Estimated by a model fitted to DFT

tetragonal yttrium pyrogermanate (001)/cubic sodium hydride (100) / estimated r2SCAN+rVV10 / interface separation energy: 0.89 J/m²